Surrogate-model predictions

{"compound": "film of tetragonal Cu₂CdSiTe₄ (103) on trigonal Tm₂O₂S (0001)", "method": "ML-predicted r2SCAN+rVV10", "ideal work of separation (W_sep) [J m⁻²]": 0.5}